# Estimates from a network trained on simulations for materials that may not exist (not calculations)

Q: What does an ML model of a learned potential give for amorphous La46Al27Si21Ta6 oxide?
A: The ρ is 4.9 g/cm³.